Machine-learning estimates, not calculations

Compound	Theory	Remark	Work of separation [J/m²]
hexagonal Tb(0001) on top of hexagonal Nb2AlC(0001)	ML-r2SCAN+rVV10	-	3.43
orthorhombic SrRuO3(100) on top of tetragonal Ta2B(101)	ML-r2SCAN+rVV10	-	4.13
tetragonal HfO2(001) on top of cubic BaTe(100)	ML-r2SCAN+rVV10	-	0.83
cubic ZrRu(100) on top of cubic MgO(100)	ML-r2SCAN+rVV10	this method failed a lab check: work of separation	1.37
cubic Sc3InN(100) on top of tetragonal NbAs(001)	ML-r2SCAN+rVV10	-	2.98
tetragonal In(101) on top of trigonal CaMg2N2(10-11)	ML-r2SCAN+rVV10	this method failed a lab check: work of separation	0.84
cubic TbHg(111) on top of hexagonal Re(10-10)	ML-r2SCAN+rVV10	-	3.37
cubic PdGa(111) on top of tetragonal LuPO4(100)	ML-r2SCAN+rVV10	this method failed a lab check: work of separation	0.65
cubic Ac(111) on top of orthorhombic Pd3S(111)	ML-r2SCAN+rVV10	-	3.49
cubic Nb3Sn(100) on top of cubic Ge(100)	ML-r2SCAN+rVV10	this method failed a lab check: work of separation	2.91
tetragonal Mo2N(100) on top of cubic ScSb(100)	ML-r2SCAN+rVV10	-	2.35
Al(001) on TaN-ended Ta2N(11−21) (ε-Fe2N structure)	ML-r2SCAN+rVV10	this method has passed no lab check, and failed one on pairs that react	3.08
Fm-3m Ca(111) on P63/mcm Sc5Si3(0001)	ML-r2SCAN+rVV10	-	1.68
rhombohedral MgTiO3(01-12) on top of monoclinic ScAl3N4(010) [wurtzite (11-20)]	ML-r2SCAN+rVV10	-	2.84
cubic RbI(110) on top of orthorhombic Ba2ZnSb2(010)	ML-r2SCAN+rVV10	-	0.38
tetragonal FeNi(001) on top of hexagonal AlB2(0001)	ML-r2SCAN+rVV10	-	4.39
orthorhombic InSbS3(001) on top of orthorhombic BaGeO3(001)	ML-r2SCAN+rVV10	-	0.38
orthorhombic YSi(111) on top of hexagonal Ho(10-10)	ML-r2SCAN+rVV10	-	2.26
I4/mcm AgAuF4(101) on P42/mnm GeO2(110)	ML-r2SCAN+rVV10	-	0.85
tetragonal TiAl(101) on top of cubic LiF(100)	ML-r2SCAN+rVV10	this method failed a lab check: work of separation	0.56
cubic NbC(100) on top of cubic NdCd(100)	ML-r2SCAN+rVV10	-	2.19
cubic Au(111) on top of orthorhombic SiSe2(010)	ML-r2SCAN+rVV10	this method failed a lab check: work of separation	0.41
orthorhombic TlF3(010) on top of tetragonal CuBSe2(101)	ML-r2SCAN+rVV10	-	1.06
MgO(110) covered by Pt3Sn(111)	ML-r2SCAN+rVV10	this method failed a lab check: a work of adhesion's change between two substrates	1.8
Pnma PtSi(101) on Pnma Sr2Sn(001)	ML-r2SCAN+rVV10	this method failed a lab check: work of separation	1.87
P63/mmc Ho(10-11) on Fm-3m ZrC(100)	ML-r2SCAN+rVV10	-	2.63
cubic AlSb(100) on top of tetragonal CuInTe2(001)	ML-r2SCAN+rVV10	-	1.92
cubic LaTe(100) on top of cubic NbO(100)	ML-r2SCAN+rVV10	-	1.47
orthorhombic NiSi(001) on top of hexagonal Tm(10-11)	ML-r2SCAN+rVV10	-	3.75
orthorhombic TiSi(001) on top of cubic SiC2N4(110)	ML-r2SCAN+rVV10	this method failed a lab check: work of separation	0.7
hexagonal Be(10-11) on top of orthorhombic Ca2Ge(001)	ML-r2SCAN+rVV10	this method failed a lab check: work of separation	1.59
LaInO3(100) covered by RuAl(110)	ML-r2SCAN+rVV10	this method failed a lab check: a work of adhesion's change between two substrates	2.18